formula; space group; case; method; remark; result
Ba8Pt5(31-2); C2/m; -; ML-DFT-r2SCAN; -; surface energy 0.4 J/m²
Ba2NiCuZn6; R-3m; -; ML-DFT-r2SCAN; -; plasma frequency 3.2 eV
CdAsP; Pna21; -; ML-r2SCAN+rVV10; -; shear modulus 26 GPa
Tl(0001) on top of bixbyite-type Y2O3(110); -; -; ML-r2SCAN+rVV10 with HSE06 band edges; -; electron barrier 2.3 eV
Li2CdSiTe2S2; Fmm2; -; ML-DFT-r2SCAN; without LO-TO splitting; highest zone-center phonon 476 cm⁻¹
Al2InB2As5; I4/mmm; -; ML-r2SCAN+rVV10; -; predicted band gap 0.0 eV
CaGa2SnO6; R-3; -; ML-DFT-HSE06; -; predicted band gap 4.9 eV
Li2La9AgGe3Se21; P63; Ge on La's site; ML-r2SCAN+rVV10 with HSE06 band edges; further charges may be stable; transition level above valence band (0/-1) 0.5 eV